amorphous Ta52N48 at 2.800 g/cm³; ML-r2SCAN+rVV10 (remark: a learned potential made the glass); energy of formation ΔE_f -0.79 eV per atom
amorphous Ta51P28La11Ge10; ML-r2SCAN+rVV10 (remark: a learned potential made the glass); energy of formation ΔE_f -0.58 eV per atom
amorphous Zn60In31Sn9 oxide; ML-r2SCAN+rVV10 (remark: a learned potential made the glass); energy of formation ΔE_f -1.65 eV per atom
amorphous SrO-SiO2-Al2O3 (molar ratio 44.3:42:13.6); ML-r2SCAN+rVV10 (remark: a learned potential made the glass); energy of formation ΔE_f -3.23 eV per atom